Surrogate-model predictions (not first-principles results).

Crystal  Space group  System  Method  Remark  Result
amorphous S<sub>0.5</sub>Tl<sub>0.33</sub>Ge<sub>0.17</sub>  -  -  ML-r2SCAN+D3  a learned potential made the glass  formation energy per atom -0.47 eV atom⁻¹
Lu<sub>5</sub>GaS<sub>9</sub>  P-1  substitutional Er on the Lu site (Er<sub>Lu</sub>), growth conditions most conducive to defect formation  ML-r2SCAN with HSE06 band edges  further charges may be stable  formation energy for E<sub>F</sub> in the middle of the band gap 0.03 eV